Values estimated by a neural network for materials that may not exist (not simulated directly).

Calculations on monoclinic rubidium tantalate [Cc, monoclinic] with ML-r2SCAN, of the electrons alone, at long wavelengths yield an optical refractive index of 2.0.
With ML-r²SCAN, we obtain for triclinic Rb12ScAl3O12 [P-1, triclinic] an optical refractive index of 1.7.
Calculations on FrW4Se5S6 [R3m] with ML-HSE yield an optical refractive index of 2.7.
With ML-r²SCAN, we obtain for orthorhombic Tl2AgAuHfTe4 [Pccm, orthorhombic] an optical refractive index of 3.6.
Calculations on rhombohedral rubidium germanium triiodide [R3m, rhombohedral] with ML-r2SCAN and r2SCAN+rVV10 yield an optical refractive index of 2.6.
With ML-HSE06, on the structure from r2SCAN+U, of the electrons alone, at long wavelengths, we obtain for trigonal Mn4As2O9 [P-3c1, trigonal] an optical refractive index of 2.0.
With ML-HSE06, of the electrons alone, at long wavelengths, we obtain for tetragonal Sr2GaTaN4 [I-4, tetragonal] an optical refractive index of 2.3.
Calculations on orthorhombic SrYb2O4 [Pnma, orthorhombic] with ML-r2SCAN, of the electrons alone, at long wavelengths yield an optical refractive index of 2.1.
Calculations on trigonal CsGaMo2O8 [P-3m1, trigonal] with ML-HSE yield an optical refractive index of 1.7.
With ML-HSE, we obtain for rhombohedral Sr7Hf(BO3)6 [R-3, rhombohedral] an optical refractive index of 1.7.
With ML-r²SCAN, we obtain for rhombohedral PbGeO4 [R3, rhombohedral] an optical refractive index of 2.1.
Calculations on Sm2MgHfO6 [P21/c] with ML-HSE yield an optical refractive index of 2.0.
With ML-r2SCAN+U and HSE06, we obtain for CaMnF6 [Fm-3m] an optical refractive index of 1.45.
With ML-HSE, we obtain for tetragonal Cs2RbSbAs2S6 [I-42m, tetragonal] an optical refractive index of 2.1.
With ML-HSE06, on the structure from r2SCAN, of the electrons alone, at long wavelengths, we obtain for monoclinic Ac2MgHfO6 [P2/m, monoclinic] an optical refractive index of 2.0.
Calculations on Hf2NiRuSb2 [I-42d] with ML-r²SCAN yield an optical refractive index of 4.2.
Calculations on Lu(SeO4)F [C2/m] with ML-HSE yield an optical refractive index of 1.65.
Calculations on monoclinic Pd2O(CrO4) [C2/m, monoclinic] with ML-r2SCAN and HSE06 yield an optical refractive index of 2.8.
With ML-HSE06, of the electrons alone, at long wavelengths, we obtain for K2HfO3 [Cmcm] an optical refractive index of 1.7.
Calculations on CaSr2MoN4 [Pmn21] with ML-HSE yield an optical refractive index of 2.2.
With ML-HSE, we obtain for rhombohedral Te2MgMnO6 [R3, rhombohedral] an optical refractive index of 2.0.
Calculations on NaFeCuGeS4 [P-1] with ML-r2SCAN, of the electrons alone, at long wavelengths yield an optical refractive index of 2.6.
With ML-r²SCAN, we obtain for monoclinic C4H6N4 [C2/c, monoclinic] an optical refractive index of 1.8.
Calculations on tetragonal Ba4As2S [I-42d, tetragonal] with ML-r2SCAN and r2SCAN+rVV10 yield an optical refractive index of 2.7.